interface between V3Rh and AlAs(001) by ML-r²SCAN with HSE06 band edges (remark: this method failed a lab check) → electron barrier 0.95 eV
rhombohedral KNpF6 (R-3) by ML-HSE06 → estimated band gap 3.53 eV
trigonal Zn2Cu3Sb8Pt8Rh (P3m1) by ML-r²SCAN+rVV10 → bulk modulus 143 GPa
Sc4Cu3In (R-3m) by ML-PBEsol → resistivity at 300 K 35.0 μΩ cm